Estimates, from a fitted model

Columns: ML-estimated room-temperature thermal conductivity [W/(m K)]; ML-estimated formation enthalpy [eV/atom]; ML-estimated volume per atom V₀ [Å³ per atom]; ML-estimated coefficient of thermal expansion [10⁻⁶/K]
AlNd3O6 = 2.8 -3.70 14.55 9.4
Al4Te7Sr = 0.79 -0.86 31.9 13.4
Tl3PbF5 = 0.64 -1.91 20.6 27.3
Rb3Be2F7 = 1.4 -3.36 16.30 28.8
Cs3NbTe3.4Se0.6 = 0.49 -1.04 45.1 31.4
SmHf2As2 = 10 -1.20 21.0 9.8
Mg2Si0.87Ge0.13 = 4.5 -0.24 21.4 13.3
Cu3FeS4 = 6.9 -0.38 17.90 8.6